At the ML-r2SCAN meta-GGA level, CuCoSc (Imma) shows a formation enthalpy of -0.21 eV atom⁻¹.

According to ML-r2SCAN0, NaCaAsO4 (Pnma) has a formation enthalpy of -2.34 eV atom⁻¹.